Approximate values from a learned model:

We ran ML-r2SCAN+U on Sr2MnAlO6 [Fm-3m] and found that its transverse contraction ratio is 0.242.
When NiPd3S [R-3c] is calculated with ML-r²SCAN, the transverse contraction ratio is 0.375.
We ran ML-r²SCAN on YPoCrO6 [P4222] and found that its transverse contraction ratio is 0.317.
When YMg2Al2W2 [P3] is calculated with ML-r²SCAN, the transverse contraction ratio is 0.266.
When MgAuSn2 [P4/mmm] is calculated with ML-r²SCAN, the transverse contraction ratio is 0.432.
We ran ML-r2SCAN+rVV10 on Ba3TeS2 [Immm] and found that its transverse contraction ratio is 0.260.
We ran ML-r2SCAN+U on MnInGaS4 [P-1] and found that its transverse contraction ratio is 0.278.
We ran ML-r²SCAN on NbGe3Se4 [P-43m] and found that its transverse contraction ratio is 0.281.
We ran ML-r²SCAN on AuGa3N4 [P-43m] and found that its transverse contraction ratio is 0.334.
We ran ML-r2SCAN+rVV10 on AuSF [Pnma] and found that its transverse contraction ratio is 0.340.
When Li2MgAl5Co3 [Cm] is calculated with ML-r²SCAN, the transverse contraction ratio is 0.216.
We ran ML-r²SCAN on La2OPd4Zn3 [P-3] and found that its transverse contraction ratio is 0.388.